| Compound | Symmetry | Case | Functional | Remark | Result |
|---|---|---|---|---|---|
| amorphous InPO4 on 4H-SiC | - | - | ML-r2SCAN with hybrid band edges | a learned potential made the glass; this method failed a lab check | conduction band offset (CBO, InPO4 relative to 4H-SiC) 0.1 eV |
| Hf6ZnGa2 | P-62m | - | ML-DFT (r2SCAN) | - | ΔEf -0.3 eV per atom |
| Sc7Ge9W2N23 | I-42m | - | ML-DFT (r2SCAN) | - | compression modulus 177 GPa |
| calcium in titanium at 600 K | - | - | ML-DFT (r2SCAN) | - | grain boundary segregation free energy -0.3 eV |
| zinc tin gallium oxide glass (Sn/(Zn+Sn+Ga) = 0.16, Ga/(Zn+Sn+Ga) = 0.06) | - | - | ML-r2SCAN+rVV10 | a learned potential made the glass | ρ 5.8 g/cm^3 |
| NiAs/4H-SiC(0001) Schottky contact | - | - | ML-r2SCAN with HSE06 band edges | this method failed a lab check | n-type Schottky barrier 1.2 eV |
| CuAu(101)–CaMoO4(112) interface | - | - | ML-r2SCAN+rVV10 with HSE06 band edges | - | n-type Schottky barrier 1.0 eV |
| ScSbSe3 | P21/m | Sn on Se's site, in the growth that favours it most | ML-r2SCAN+rVV10 with HSE06 band edges | further charges may be stable | defect formation energy at mid-gap 2.1 eV |
| GeS2 | P-3m1 | S_Ge, defect formation energy minimized over growth conditions | ML-r2SCAN+rVV10 with HSE06 band edges | further charges may be stable | defect formation energy at mid-gap 1.5 eV |
| VN(100)–BiOI monolayer interface | - | - | ML-r2SCAN+rVV10 | - | unrelaxed separation energy per unit area 0.4 J/m2 |
| ZrIr2Pd2 | Pc | - | ML-DFT (r2SCAN) | - | G 99 GPa |
| Ga4Pt3Au3 | P6_3/mmc | - | ML-DFT (PBEsol) | - | room-temperature resistivity 18 μΩ-cm |
| IrPt6AuSi4 | P-43m | - | ML-DFT (r2SCAN) | - | direction-averaged coefficient of linear thermal expansion (CLTE) at 300 K 8 10⁻⁶/K |
| SrHf5 | Pmma | - | ML-DFT (r2SCAN) | - | G 36 GPa |
| NbH4AsO2 | P21/c | (100) surface, from the bulk band edges | ML-hybrid DFT (HSE06) | - | ionisation energy 5.5 eV |
| ZnMoTeO6 | P2_12_12 | C_O | ML-DD-RSH-CAM | further charges may be stable | (−1/0) charge transition level above the VBM 3.3 eV |
| MgP4 | P2_1/c | vacancy-mediated magnesium self-diffusion, ion charge: 2, path: the easiest | ML-r2SCAN on a learned potential's paths | - | activation energy for migration 1.8 eV |
| Au(111)–Y2SiO5(001) interface | - | - | ML-r2SCAN+rVV10 with HSE06 band edges | - | n-type Schottky barrier 4.2 eV |
| BaPuCl4 | C2/c | - | ML-r2SCAN+rVV10 | - | ΔEf -2.7 eV per atom |
| W3V on amorphous ZrO2 | - | - | ML-DFT (r2SCAN) | a learned potential made the glass | unrelaxed interfacial separation energy per unit area 3.3 J/m2 |
| LiCrSiO4 | Cmcm | - | ML-r2SCAN+U | without LO-TO splitting | top zone-centre optical mode 1004 1/cm |
| Sc4MnAl2Fe2P3 | I-4 | - | ML-DFT (r2SCAN) | - | free-carrier plasma frequency 1.5 eV |
| AlIn4Si4Sb5 | P-3c1 | - | ML-HSEsol | - | static dielectric constant 15 |
| Cs4(CN)Cl3 | R3m | - | ML-DFT (r2SCAN) | - | compression modulus 16 GPa |
| K6Mg2ZnF36 | P1 | - | ML-r2SCAN+rVV10 and HSE06 | - | static dielectric constant 5.8 |
| P-3m1 Nd2O2Se(0001) on P42/mnm GeO2(100) | - | - | ML-r2SCAN+rVV10 with HSE06 band edges | 4f levels left out | VBO (Nd2O2Se − GeO2) 2.9 eV |
| In0.1875Ga0.8125As/In0.25Al0.75As0.3125P0.6875 heterojunction, pseudomorphic on AlP0.5Sb0.5(110) | - | - | ML-HSE06+SOC | this method failed a lab check | CBO (In0.25Al0.75As0.3125P0.6875 − In0.1875Ga0.8125As) 0.5 eV |
| La0.5Bi0.5ScO3/BaSnO3 heterojunction, pseudomorphic on KNbO3(001) | - | - | an ML model of a dielectric-dependent hybrid+SOC | this method failed a lab check | CBO (BaSnO3 − La0.5Bi0.5ScO3) -1.8 eV |
| MgSiSb4S3O5 | P-1 | vacancy-mediated magnesium self-diffusion, ion charge: 2, path: the easiest | ML-r2SCAN on a learned potential's paths | - | activation energy for migration 1.7 eV |
| SrZr2O5 | C2 | - | ML-r2SCAN, quasi-harmonic to first order | - | r2SCAN-calculated average linear thermal expansivity at T = 300 K 8 10⁻⁶/K |
| TiNbCu4O7 | P2_1 | migration of the titanium interstitial, ion charge: 2, path: the easiest | ML-r2SCAN on a learned potential's paths | - | activation energy for migration 1.5 eV |
| Ba2GeMoO8 | P-1 | - | ML-DD-r2SCANH with spin-orbit coupling | - | predicted VBM–CBM gap 5.5 eV |